Surrogate-model predictions

Within ML-predicted r²SCAN+rVV10, 6H SiC(0001)B grown on B6As(01-12) is found to have a work per unit area to separate the interface into two free surfaces of 4.2 J/m2.
R-3m PdCoO2(01-12) on Pm-3m HoTl(110) was studied in ML-predicted r²SCAN+rVV10, where its work per unit area to separate the interface into two free surfaces equals 3.02 J/m2.
Ho(0001) grown on Ru7B3(0001) was studied in ML-predicted r²SCAN+rVV10, where its work per unit area to separate the interface into two free surfaces equals 4.68 J/m2.
monoclinic Al2O3(100) grown on CdGeAs2(100) was studied in ML-predicted r²SCAN+rVV10, where its work per unit area to separate the interface into two free surfaces equals 0.28 J/m2.
F-43m GaP(100) on I4/mmm Cs2HgO2(001) was studied in ML-predicted r²SCAN+rVV10, where its work per unit area to separate the interface into two free surfaces equals 0.38 J/m2.
Within ML-predicted r²SCAN+rVV10, Mo(100) grown on LuNbO4(110) (remark: this method failed a lab check: work of separation) is found to have a work per unit area to separate the interface into two free surfaces of 1.61 J/m2.
TiAl(110) grown on Co2AlSi2(0001) was studied in ML-predicted r²SCAN+rVV10, where its work per unit area to separate the interface into two free surfaces equals 3.23 J/m2.
Hf2Te(001) grown on Pb(100) was studied in ML-predicted r²SCAN+rVV10, where its work per unit area to separate the interface into two free surfaces equals 0.91 J/m2.
Au(110) grown on Rb2HgO2(110) was studied in ML-predicted r²SCAN+rVV10 (remark: this method failed a lab check: work of separation), where its work per unit area to separate the interface into two free surfaces equals 0.7 J/m2.
TiAl(110) grown on Rb2S(110) was studied in ML-predicted r²SCAN+rVV10 (remark: this method failed a lab check: work of separation), where its work per unit area to separate the interface into two free surfaces equals 0.68 J/m2.
Within ML-predicted r²SCAN+rVV10, Cu(111) grown on Cu2CdSnTe4(001) (remark: this method failed a lab check: work of separation) is found to have a work per unit area to separate the interface into two free surfaces of 1.35 J/m2.
I4/mmm NbPd3(101) on P-3m1 CaMg2Bi2(10-11) was studied in ML-predicted r²SCAN+rVV10 (remark: this method failed a lab check: work of separation), where its work per unit area to separate the interface into two free surfaces equals 1.97 J/m2.
Ag(111) in contact with FeB-structured HfSi(210) was studied in ML-predicted r²SCAN+rVV10 (remark: this method has passed no lab check, and failed one on pairs that react), where its reversible work per unit area to separate the interface into two free surfaces equals 2.2 J/m2.
Within ML-predicted r²SCAN+rVV10, LuNbO4(010) grown on InN(10-10) is found to have a work per unit area to separate the interface into two free surfaces of 0.79 J/m2.
Within ML-predicted r²SCAN+rVV10, Y3Ge5(010) grown on Ta2C(01-11) is found to have a work per unit area to separate the interface into two free surfaces of 2.42 J/m2.
P4/nmm ZrSiS(001) on Pm-3m TbZn(100) was studied in ML-predicted r²SCAN+rVV10, where its work per unit area to separate the interface into two free surfaces equals 2.36 J/m2.
Within ML-predicted r²SCAN+rVV10, In(110) grown on NiSi(001) is found to have a work per unit area to separate the interface into two free surfaces of 1.85 J/m2.
Within ML-predicted r²SCAN+rVV10, P4/mmm TiAlN2(110) [rock salt (100)] on F-43m InSb(100) (remark: this method failed a lab check: work of separation) is found to have a work per unit area to separate the interface into two free surfaces of 0.81 J/m2.
Within ML-predicted r²SCAN+rVV10, Ag(001) on Mo5Si3(101) (W5Si3 structure) (remark: this method has passed no lab check, and failed one on pairs that react) is found to have a reversible work per unit area to separate the interface into two free surfaces of 2.37 J/m2.
Within ML-predicted r²SCAN+rVV10, SnNb2O6(100) grown on Ba3MgNb2O9(0001) is found to have a work per unit area to separate the interface into two free surfaces of 1.13 J/m2.
Within ML-predicted r²SCAN+rVV10, Tb(10-11) grown on Cr(100) is found to have a work per unit area to separate the interface into two free surfaces of 2.74 J/m2.
Within ML-predicted r²SCAN+rVV10, VN(100) grown on YGa2(0001) is found to have a work per unit area to separate the interface into two free surfaces of 2.14 J/m2.
Within ML-predicted r²SCAN+rVV10, PtGe(001) grown on Hf(0001) is found to have a work per unit area to separate the interface into two free surfaces of 3.85 J/m2.
hexagonal NbN(10-10) grown on PbCl2(001) was studied in ML-predicted r²SCAN+rVV10 (remark: this method failed a lab check: work of separation), where its work per unit area to separate the interface into two free surfaces equals 0.38 J/m2.
Within ML-predicted r²SCAN+rVV10, P6/mmm YbSi2(10-11) on I4/mmm TiH2(101) is found to have a work per unit area to separate the interface into two free surfaces of 1.7 J/m2.
Ta3B2(100) grown on BaMg2As2(10-11) was studied in ML-predicted r²SCAN+rVV10 (remark: this method failed a lab check: work of separation), where its work per unit area to separate the interface into two free surfaces equals 1.51 J/m2.
Co(0001) in contact with rock salt-structured NbC(001) was studied in ML-predicted r²SCAN+rVV10 (remark: this method has passed no lab check, and failed one on pairs that react), where its reversible work per unit area to separate the interface into two free surfaces equals 3.11 J/m2.
Within ML-predicted r²SCAN+rVV10, TaSb2(001) grown on Ti(10-10) is found to have a work per unit area to separate the interface into two free surfaces of 3.73 J/m2.
Within ML-predicted r²SCAN+rVV10, Pm-3m YbPd(110) on P6222 NbGe2(0001) is found to have a work per unit area to separate the interface into two free surfaces of 2.45 J/m2.
V2AlC(0001) grown on FeNi(101) was studied in ML-predicted r²SCAN+rVV10, where its work per unit area to separate the interface into two free surfaces equals 5.14 J/m2.
MgAg(100) grown on cubic GeTe(100) was studied in ML-predicted r²SCAN+rVV10 (remark: this method failed a lab check: work of separation), where its work per unit area to separate the interface into two free surfaces equals 1.12 J/m2.
Within ML-predicted r²SCAN+rVV10, Pm-3m TmTl(110) on Pm-3m YMg(100) is found to have a work per unit area to separate the interface into two free surfaces of 1.98 J/m2.